monoclinic IrSrO3 in C2/c
functional: ML-r²SCAN
Debye temperature of the mean phonon frequency: 575 K

In2ScF5 in P-1
functional: ML-r2SCAN+U+rVV10
Debye temperature of the mean phonon frequency: 405 K

Er5Hf6Zr3N11 in R-3m
functional: ML-r²SCAN
Debye temperature of the mean phonon frequency: 559 K

Al3Fe11Ni2Sn14 in C2/m
functional: ML-r²SCAN
Debye temperature of the mean phonon frequency: 304 K

triclinic Ag3Zn10K9C3O17 in P1
functional: ML-r2SCAN+U
Debye temperature of the mean phonon frequency: 615 K

orthorhombic Ga12Np3O23 in Pna2_1
functional: ML-r²SCAN
Debye temperature of the mean phonon frequency: 692 K

trigonal W4Nd3Sb6 in P-3m1
functional: ML-r²SCAN
Debye temperature of the mean phonon frequency: 249 K

triclinic SnZnTi2Sr2O9 in P-1
functional: ML-r²SCAN
Debye temperature of the mean phonon frequency: 656 K

triclinic LuGaTe2HAuBr in P-1
functional: ML-r2SCAN+rVV10
Debye temperature of the mean phonon frequency: 429 K

cubic V2Nb2O7 in Fd-3m
functional: ML-r2SCAN+U
Debye temperature of the mean phonon frequency: 695 K

orthorhombic AgMgAsO4 in Cmcm
functional: ML-r²SCAN
Debye temperature of the mean phonon frequency: 688 K

cubic InRhMn2 in F-43m
functional: ML-r²SCAN
Debye temperature of the mean phonon frequency: 285 K

rhombohedral SnCdF6 in R-3
functional: ML-r²SCAN
Debye temperature of the mean phonon frequency: 509 K

cubic IrLiRb2F6 in Fm-3m
functional: ML-r²SCAN
Debye temperature of the mean phonon frequency: 450 K

tetragonal Al2GeSe in P-4m2
functional: ML-r²SCAN
Debye temperature of the mean phonon frequency: 422 K

monoclinic CHN5O2 in P2_1
functional: ML-r²SCAN
Debye temperature of the mean phonon frequency: 1610 K